compound & space group & system & method & E_form [eV] \\
\hline
IrRu₆W & #187 & neutral W vacancy, W-rich & ML-DFT-r2SCAN & 3.44 \\
Au₈GeZn₂ & #8 & neutral Ge vacancy, Ge-rich & ML-DFT-r2SCAN & 0.16 \\
C₅H₉N₂O₈Y & #20 & neutral O vacancy, O-rich & ML-DFT-r2SCAN & 3.65 \\
Ir₃NiSc₂ & #141 & neutral Sc vacancy, Sc-rich & ML-DFT-r2SCAN & 4.53 \\
Be₁₃Cu₅NdU & #38 & neutral Nd vacancy, Nd-rich & ML-DFT-r2SCAN & 3.49 \\
IrMgS₂ & #63 & neutral Mg vacancy, Mg-rich & ML-DFT-r2SCAN & 2.82 \\
ScGeC & Cmcm & neutral Sc vacancy, Sc-rich & ML-r2SCAN+rVV10 & 5.35 \\
GeP₄Se₈ & #216 & neutral Ge vacancy, Ge-rich & ML-r2SCAN+rVV10 & 1.05 \\